Calculated results with some random noise added

Calculations on V_La-mediated Sc_La diffusion in lanthana (space group P3̄m1, trigonal) (hexagonal, triply negative) with approximate r²SCAN yield a (0 0 1) in-plane migration barrier of 1.79 eV.

Calculations on Cl on O's site next to a vacancy of Cu in Cu2O (space group Pn-3m) with approximate HSE06 yield a (0/1-) charge transition level below the CBM of -0.69 eV.

Calculations on a P substitutional on Ge in α-quartz germania (space group P3₁21, trigonal) with approximate HSE06 (remark: the host may rearrange around P_Ge(-1)) yield a (1+/1-) charge transition level below the CBM of 0.67 eV.

With approximate HSE06, we obtain for F on O's site next to interstitial H in monoclinic HfO2 (space group P21/c) a (2+/0) charge transition level above the VBM of 3.9 eV.

Calculations on diffusion of interstitial Be in zinc sulphide (space group F4̄3m, cubic) (zinc-blende, doubly positive) with approximate r²SCAN yield a migration energy (E_m) for three-dimensional transport of 1.59 eV.

With approximate HSE06, we obtain for the B–Hf complex (B_Si–Hf_Si) in β-silicon nitride (remark: some electrons of B_Si–Hf_Si(-3) may be the host's own; some electrons of Hf_Si(-2) may be the host's own) an E_b (positive means attraction) for E_F at the CBM of -0.35 eV.

Calculations on the Sr–vacancy complex (Sr_Hf–V_O) in HZO (space group Pc, monoclinic) (ordered alloy) with approximate HSE06 (remark: the host may rearrange around Sr_Hf–v_O(+2); the host may rearrange around Sr_Hf(+2)) yield an E_b (positive means attraction) for Fermi level at the host's own trapped hole's level of 0.83 eV.

With approximate HSE06, we obtain for the C–Ga complex (C_N–Ga_Al) in aluminum nitride an E_b (positive means attraction) for neutral defects of -0.06 eV.

Calculations on diffusion of interstitial Ta in gallium(III) phosphide (net charge 0, unpaired electrons: 1) with approximate r²SCAN (remark: The search reached its limit of time before it had tried every likely hop, so a lower path is likelier than usual; If the spin changes on the way, to 3 unpaired electrons, the barrier in r2SCAN could be as low as 1.66 eV; If the spin changes on the way, to 3 unpaired electrons, the barrier in HSE06 could be as low as 1.70 eV) yield a migration energy (E_m) for three-dimensional transport of 1.84 eV.

Calculations on diffusion of interstitial H in silicon carbide (space group F4̄3m, cubic) (3C, singly positive) with approximate r²SCAN yield a migration energy (E_m) for three-dimensional transport of 0.01 eV.

With approximate HSE06, we obtain for the Cl–O complex (Cl_S–O_S) in 2H-tungsten disulphide (remark: at or just beyond a band edge in HSE06) a (0/1-) charge transition level above the VBM of 1.7 eV.

With approximate HSE06, we obtain for the Cl–vacancy complex (Cl_Te–V_Zn) in zinc telluride an E_b (positive means attraction) for neutral defects of 3.1 eV.

Calculations on the Te–C complex (Te_Si–Cᵢ) in silicon with approximate HSE06 yield an E_b (positive means attraction) for Te_Si²⁺ + Cᵢ⁰ → (Te_Si–Cᵢ)²⁺ of 1.02 eV.

With approximate HSE06, we obtain for the Si–Zn complex (Si_As–Zn_Ga) in gallium(III) arsenide an E_b (positive means attraction) for Si_As¹⁻ + Zn_Ga¹⁻ + 2 h⁺ → (Si_As–Zn_Ga)⁰ of -0.13 eV.

With approximate HSE06, we obtain for the Ge–Si complex (Ge_C–Si_C) in carbon (space group Fd3̄m, cubic) an E_b (positive means attraction) for neutral defects of -2.93 eV.

With approximate HSE06, we obtain for Be on In's site next to Be on In's site in zinc-blende InP (space group F-43m) (remark: the host may rearrange around Be_In–Be_In(0)) a (0/2-) charge transition level below the CBM of 0.98 eV.